Estimated by a model fitted to DFT

formula	method	remark	result
PbTi3O7(001)/cubic GaN(111)B	estimated r²SCAN+rVV10	-	work per unit area to separate the interface into two free surfaces 1.67 J/m2
Fm-3m Pt(110) on Fm-3m ScSe(100)	estimated r²SCAN+rVV10	-	work per unit area to separate the interface into two free surfaces 3.25 J/m2
W5Si3(110)/tetragonal MoO2(100)	estimated r²SCAN+rVV10	-	work per unit area to separate the interface into two free surfaces 2.35 J/m2
VB(111)/Mg(0001) interface	estimated r²SCAN+rVV10	this method has passed no lab check, and failed one on pairs that react	reversible work per unit area to separate the interface into two free surfaces 2.36 J/m2
NbB(001)/CaSe(100)	estimated r²SCAN+rVV10	this method failed a lab check: work of separation	work per unit area to separate the interface into two free surfaces 1.57 J/m2
ScPd3(110)/SiO2(100) [P41212]	estimated r²SCAN+rVV10	this method failed a lab check: work of separation	work per unit area to separate the interface into two free surfaces 2.63 J/m2
Cs2PbCl6(110)/Sr2GeSe4(100)	estimated r²SCAN+rVV10	-	work per unit area to separate the interface into two free surfaces 0.55 J/m2
I-42d CuGaSe2(110) on F-43m AlP(110)	estimated r²SCAN+rVV10	-	work per unit area to separate the interface into two free surfaces 1.71 J/m2
ZrRh3(111)/CoAl2O4(111)	estimated r²SCAN+rVV10	this method failed a lab check: work of separation	work per unit area to separate the interface into two free surfaces 2.33 J/m2
Ti2AlN(0001)/LaMg2(111)	estimated r²SCAN+rVV10	-	work per unit area to separate the interface into two free surfaces 2.78 J/m2
SrHg(111)/Tm(0001)	estimated r²SCAN+rVV10	-	work per unit area to separate the interface into two free surfaces 1.9 J/m2
P-6m2 WC(10-11) on Pm-3m LaCd(110)	estimated r²SCAN+rVV10	-	work per unit area to separate the interface into two free surfaces 2.7 J/m2
Tc(0001)/Pt6Si5(001)	estimated r²SCAN+rVV10	-	work per unit area to separate the interface into two free surfaces 4.18 J/m2
P63/mcm Hf5Ge3(10-10) on Pa-3 PtP2(110)	estimated r²SCAN+rVV10	this method failed a lab check: work of separation	work per unit area to separate the interface into two free surfaces 3.71 J/m2
NdTe(100)/AlSb(110)	estimated r²SCAN+rVV10	this method failed a lab check: work of separation	work per unit area to separate the interface into two free surfaces 0.78 J/m2
Ag(001) on Nb-ended NbB2(0001) (aluminium diboride structure)	estimated r²SCAN+rVV10	this method has passed no lab check, and failed one on pairs that react	reversible work per unit area to separate the interface into two free surfaces 3.22 J/m2